Estimates for ideal, clean interfaces

crystal & method & remark & work of separation [J/m²] \\
\hline
Re(0001)/Al-ended Ta$_{2}$AlC(0001) stack & surrogate r²SCAN+rVV10 & this method has passed no lab check, and failed one on pairs that react & 4.3 \\